ML-HSE predicts that monoclinic FeAsCrF6 [C2, No. 5] has a predicted band gap of 2.64 eV.
ML-HSE predicts that orthorhombic CsYCdTe3 [Cmcm, No. 63] has a predicted band gap of 2.23 eV.
ML-G0W0 with spin-orbit coupling gives rhombohedral Zn2Sn3S8 [R-3m, No. 166] a predicted band gap of 2.02 eV.
ML-DD-r2SCANH with spin-orbit coupling gives monoclinic Cd2AlNbO6 [P2_1/c, No. 14] a predicted band gap of 4.85 eV.
ML-HSE predicts that rhombohedral Ba3CoGaO6 [R-3c, No. 167] has a predicted band gap of 4.32 eV.
ML-HSE predicts that orthorhombic Cu2CdGeTe2S2 [Fmm2, No. 42] has a predicted band gap of 0.76 eV.
ML-HSE gives Mg2ZnCdSiAs4 [P42/nmc] a predicted band gap of 0.96 eV.
ML-HSE predicts that cubic SrH2 (strontium hydride) [Fm-3m, No. 225] has a predicted band gap of 3.22 eV.
ML-HSE predicts that rhombohedral Sr7BaMn4Zr4O24 [R3m, No. 160] has a predicted band gap of 3.59 eV.
ML-HSE gives orthorhombic Bi12Ir15Sb5Po16 [Pnma, No. 62] a predicted band gap of 0.15 eV.
ML-GW (G0W0 from r2SCAN) gives Rb4V4SbO6(La2O5)3(LaO3) [P1] a predicted band gap of 5.03 eV.
an ML model of an optimally tuned hybrid with spin-orbit coupling predicts that rhombohedral TlVO3 (thallium metavanadate) [R-3, No. 148] has a predicted band gap of 2.40 eV.
ML-HSE gives rhombohedral La2Ho2SnS3 [R-3m, No. 166] (remark: 4f levels left out) a predicted band gap of 0.00 eV.
ML-HSE gives rhombohedral Li4GaCr3O8 [R-3m, No. 166] a predicted band gap of 5.04 eV.
ML-HSE gives monoclinic SiB12C2 [Cm, No. 8] a predicted band gap of 2.82 eV.
ML-HSE predicts that Ag12Re4O16Te3Se [R3] has a predicted band gap of 2.14 eV.
ML-HSE gives VSeCl [P3m1] a predicted band gap of 1.70 eV.
ML-HSE gives triclinic P7AsO20 [P1, No. 1] a predicted band gap of 4.65 eV.
ML-HSE predicts that monoclinic Ba7Bi16CuO48 [C2/m, No. 12] has a predicted band gap of 1.85 eV.
ML-GW (G0W0 from r2SCAN) gives orthorhombic MoS3 (molybdenum trisulfide) [P2_12_12_1, No. 19] a predicted band gap of 1.84 eV.
an ML model of an optimally tuned hybrid with spin-orbit coupling predicts that tetragonal Ga2TeS2 [I4_1md, No. 109] has a predicted band gap of 3.48 eV.
ML-HSE predicts that monoclinic AlSbWO6 [C2, No. 5] has a predicted band gap of 3.25 eV.
ML-HSE gives P12PdRh4Au [Pnnm] a predicted band gap of 0.00 eV.
ML-HSE predicts that Cs4HgBi2 [R-3m] has a predicted band gap of 0.97 eV.